Rough figures, taken from calculations and perturbed at random

Calculations on a complex of an interstitial H atom and a substitutional N impurity at the O site in m-hafnium oxide with approximate HSE06 (remark: the host may rearrange around N_O–H_i(+6); N_O–H_i(+6) may not be converged; the host may rearrange around N_O(+6); N_O(+6) may not be converged) yield a binding energy of the complex for Fermi level at the host's own trapped hole's level (positive if bound) of -1.01 eV.